Q: What does ML-HSE06 with spin–orbit coupling give for the junction between Sn0.09375Si0.90625 and Si0.28125Ge0.65625Sn0.0625 (substrate: Si0.75Ge0.25(001)) (remark: this method failed a lab check)?
A: The electron barrier from the first layer into the second is 0.25 eV.

Q: What does ML-HSE06 with spin–orbit coupling give for the junction between GaP0.0625As0.9375 and GaP0.6875As0.3125 (substrate: GaAs(001)) (remark: this method failed a lab check)?
A: The electron barrier from the first layer into the second is 0.15 eV.

Task: estimate the ML-HSE06 with spin–orbit coupling result for the junction between In0.25Al0.75As0.3125P0.6875 and GaSb0.9375As0.0625 (substrate: InP(001)) (remark: this method failed a lab check).
Answer: electron barrier from the first layer into the second 0.34 eV

Task: estimate the ML-HSE06 with spin–orbit coupling result for the junction between In0.25Al0.5Ga0.25As0.625Sb0.375 and In0.125Ga0.875As0.75P0.25 (substrate: GaAs(110)) (remark: this method failed a lab check).
Answer: electron barrier from the first layer into the second -0.04 eV

Task: estimate the ML-HSE06 with spin–orbit coupling result for the junction between InAs and AlSb0.75As0.25 (substrate: AlSb(110)) (remark: this method failed a lab check).
Answer: electron barrier from the first layer into the second 1.38 eV

Q: What does ML-HSE06 with spin–orbit coupling give for InAs0.75Sb0.25/GaSb on In0.625Al0.375As(001) (remark: this method failed a lab check)?
A: The electron barrier from the first layer into the second is 0.97 eV.

Q: What does ML-HSE06 with spin–orbit coupling give for the junction between Ge0.25Si0.75 and Ge0.59375Si0.40625 (substrate: Si(110)) (remark: this method failed a lab check)?
A: The electron barrier from the first layer into the second is 0.07 eV.

Task: estimate the ML-HSE06 with spin–orbit coupling result for the junction between Ga0.625Al0.375P and In0.3125Al0.1875Ga0.5As (substrate: GaAs(110)) (remark: this method failed a lab check).
Answer: electron barrier from the first layer into the second -0.09 eV

Task: estimate the ML-HSE06 with spin–orbit coupling result for In0.8125Ga0.1875As0.125Sb0.875/GaSb on AlAs0.25Sb0.75(001) (remark: this method failed a lab check).
Answer: electron barrier from the first layer into the second 0.38 eV

Q: What does ML-HSE06 with spin–orbit coupling give for In0.125Ga0.875As0.3125Sb0.6875/In0.875Ga0.125P on InP(001) (remark: this method failed a lab check)?
A: The electron barrier from the first layer into the second is -0.18 eV.

Task: estimate the ML-HSE06 with spin–orbit coupling result for the junction between In0.375Al0.1875Ga0.4375As and In0.5Al0.375Ga0.125As (substrate: InP(001)) (remark: this method failed a lab check).
Answer: electron barrier from the first layer into the second 0.13 eV

Q: What does ML-HSE06 with spin–orbit coupling give for the junction between Ga0.375Al0.625Sb and In0.3125Al0.25Ga0.4375P (substrate: GaAs0.125Sb0.875(001)) (remark: this method failed a lab check)?
A: The electron barrier from the first layer into the second is -0.66 eV.

Q: What does ML-HSE06 with spin–orbit coupling give for the junction between Al0.75In0.25As and In0.25Al0.75As0.375P0.625 (substrate: In0.3125Ga0.6875P(110)) (remark: this method failed a lab check)?
A: The electron barrier from the first layer into the second is 0.02 eV.

Task: estimate the ML-HSE06 with spin–orbit coupling result for the junction between Ga0.25In0.75As and Al0.9375Ga0.0625As0.5625Sb0.4375 (substrate: In0.5Al0.5As(001)) (remark: this method failed a lab check).
Answer: electron barrier from the first layer into the second 1.00 eV

Task: estimate the ML-HSE06 with spin–orbit coupling result for the junction between GaSb0.4375As0.5625 and Al0.375In0.625As (substrate: In0.0625Al0.9375As(001)) (remark: this method failed a lab check).
Answer: electron barrier from the first layer into the second -0.20 eV

Q: What does ML-HSE06 with spin–orbit coupling give for GaAs0.875P0.125/In0.0625Al0.9375P0.625Sb0.375 on GaAs(001) (remark: this method failed a lab check)?
A: The electron barrier from the first layer into the second is -0.09 eV.

Task: estimate the ML-HSE06 with spin–orbit coupling result for the junction between InSb0.125As0.875 and Ga0.8125Al0.1875Sb (substrate: AlSb(001)) (remark: this method failed a lab check).
Answer: electron barrier from the first layer into the second 0.96 eV

Task: estimate the ML-HSE06 with spin–orbit coupling result for the junction between GaSb0.8125As0.1875 and Al0.9375Ga0.0625As0.1875Sb0.8125 (substrate: GaSb(001)) (remark: this method failed a lab check).
Answer: electron barrier from the first layer into the second 0.58 eV

Q: What does ML-HSE06 with spin–orbit coupling give for In0.1875Ga0.8125As0.625Sb0.375/In0.125Al0.125Ga0.75As0.5Sb0.5 on InP(110) (remark: this method failed a lab check)?
A: The electron barrier from the first layer into the second is 0.26 eV.

Task: estimate the ML-HSE06 with spin–orbit coupling result for the junction between In0.0625Al0.9375As0.4375P0.5625 and Al0.375Ga0.625As0.875Sb0.125 (substrate: Ge(110)) (remark: this method failed a lab check).
Answer: electron barrier from the first layer into the second 0.29 eV

Q: What does ML-HSE06 with spin–orbit coupling give for the junction between AlSb and Al0.75In0.25Sb (substrate: Al0.5625Ga0.4375Sb(001)) (remark: this method failed a lab check)?
A: The electron barrier from the first layer into the second is 0.01 eV.

Task: estimate the ML-HSE06 with spin–orbit coupling result for the junction between In0.5Al0.5As0.4375Sb0.5625 and GaSb (substrate: AlSb(110)) (remark: this method failed a lab check).
Answer: electron barrier from the first layer into the second -0.01 eV

Task: estimate the ML-HSE06 with spin–orbit coupling result for the junction between ZnS0.1875Se0.25Te0.5625 and CdSe0.5S0.5 (substrate: InP(001)) (remark: this method failed a lab check).
Answer: electron barrier from the first layer into the second -1.04 eV

Q: What does ML-HSE06 with spin–orbit coupling give for the junction between Sn0.125Ge0.875 and Al0.5In0.5P (substrate: GaAs(001)) (remark: this method failed a lab check)?
A: The electron barrier from the first layer into the second is 0.20 eV.